{"compound": "As₂CaNi₂Sc", "space_group": "P6₃/mmc", "method": "ML-r²SCAN", "magnetic moment [μB/atom]": 0.00}